Note: every value here is a machine-learned estimate of the named method's result; none was calculated or measured. Some random noise has been added.

The pairwise binding energy obtained with surrogate HSE06 for substitutional N on the Si site paired with one Pt atom in an interstitial position at nearest-neighbour distance in Si (remark: all defects neutral) is about 1.9 eV.
For the first-neighbour pair formed by the O-on-Ge substitution and the Fe-on-Ge substitution in germanium, we find the surrogate HSE06 defect-pair binding energy (all species neutral, positive for attraction) to be 1.3 eV.
The entry for the Ru interstitial trapped by a cluster of one Ga substituted next to a vacancy in Ge (remark: all defects neutral) records the surrogate HSE06 binding energy of the added interstitial as 3.9 eV.
Here the vacancy-dopant cluster binding energy (amount by which the neutral cluster lies below all its isolated neutral parts) for the dopant-decorated vacancy S2Zn2V in silicon is given by surrogate HSE06 as 8.9 eV.
The predicted binding energy (neutral pair relative to its separate neutral parts, positive if bound) for a complex of a single Ta atom replacing Si and the Ag_Ge substitutional defect at nearest-neighbour separation in SiGe, using surrogate HSE06, is 1.7 eV.
Going by surrogate HSE06, the total vacancy-dopant binding energy for the Bi2B2V cluster in germanium (remark: all defects neutral) should be 3.7 eV.
In the case of one Ni atom in place of a host Ge atom paired with one In atom in place of a host Ge atom at nearest-neighbour distance in SiGe, ordered as zinc blende (the real alloy is random), the pair binding energy (energy of the isolated neutral defects minus that of the neutral pair) from surrogate HSE06 is about 0.12 eV.
Going by surrogate HSE06, the pair dissociation energy (energy needed to split the neutral pair into isolated neutral defects) for vanadium at a site normally held by Ge and the Co interstitial in adjacent positions in the SiGe (F-43m) lattice should be 1.2 eV.
If you need the sequential binding energy (energy with which the preformed neutral cluster holds one further neutral interstitial) for an interstitial C atom attached to the In2V complex in Ge (Fd-3m), surrogate HSE06 gives 4.15 eV.
The total complex binding energy (summed formation energies of the neutral constituents minus that of the neutral cluster) for the Se4V complex in germanium, according to surrogate HSE06, is 8.38 eV.
For the association energy (energy released on pairing, with all species neutral) for the first-neighbour pair formed by Ba at a site normally held by Ge and one Pt atom in place of a host Ge atom in Ge (Fd-3m), the surrogate HSE06 value is about 1.4 eV.
The surrogate HSE06 pairing energy (isolated neutral defects minus neutral pair, positive if bound) for substitutional P on the Ge site and Fe at a site normally held by Si side by side in SiGe (F-43m) is 2.2 eV.
